{"compound": "hafnium tetrabromide (HfBr4)", "space_group": "P2/c, No. 13", "method": "ML-r²SCAN with spin–orbit coupling", "conduction spin splitting coefficient α [eV Å]": 0.0000}
{"compound": "SnCaGeO5", "space_group": "P-62c, No. 190", "method": "ML-r²SCAN with spin–orbit coupling", "conduction spin splitting coefficient α [eV Å]": 0.0001}
{"compound": "Au2Tl2As2S6", "space_group": "C2/m, No. 12", "method": "ML-r²SCAN with spin–orbit coupling", "conduction spin splitting coefficient α [eV Å]": 0.0000}
{"compound": "WMo3Y2O15", "space_group": "P21/c, No. 14", "method": "ML-r²SCAN with spin–orbit coupling", "conduction spin splitting coefficient α [eV Å]": 0.0000}